compound; space group; case; functional; remark; transition level above valence band (0/-1) [eV]
Cu2S3Si; C2, monoclinic; S vacancy (V_S); ML-HSE; further charges may be stable; 1.57
ordered MoSe0.5S1.5; P3m1, trigonal; Se vacancy (V_Se); ML-HSE; further charges may be stable; 0.98
CuMgO4V; Cmcm, orthorhombic; Cu vacancy (Vac_Cu); ML-HSE; further charges may be stable; 0.50
Zn2(BO3)Br; C2/c; N on O's site; ML-r²SCAN with HSE06 band edges; further charges may be stable; 2.64
CsNi2S3; R-3m; interstitial H; ML-DD-RSH-CAM; further charges may be stable; 1.74
Bi2Te2Se; R-3m; Pb on Bi's site; ML-DD-RSH-CAM; further charges may be stable; 0.00
calcium thioaluminate; Fddd, orthorhombic; S vacancy (V_S); ML-r²SCAN with HSE06 band edges; further charges may be stable; 4.06
HgIn4As4Se; R3m; Ga on As's site; ML-HSE; further charges may be stable; 0.21
CrErFO4; P21/c, monoclinic; Cr-on-Er antisite (Cr_Er); ML-r²SCAN with HSE06 band edges; "further charges may be stable; 4f levels left out"; 3.52
AlBe2LiS4; Pmn21, orthorhombic; S vacancy (V_S); ML-HSE; further charges may be stable; 4.24
ZnGa2O4; Fd-3m; V on O's site; ML-r²SCAN with HSE06 band edges; further charges may be stable; 3.88
F12In2OZr3; R-3m, rhombohedral; In-on-F antisite (In_F); ML-HSE; further charges may be stable; 2.51